Machine-learning estimates, not calculations

Sn replacing a Hf atom beside Li on the Hf site in monoclinic HfO2 was studied in surrogate HSE06 (remark: shallow levels aren't counted), where its ε(0/-1) − E_V equals 1.1 eV.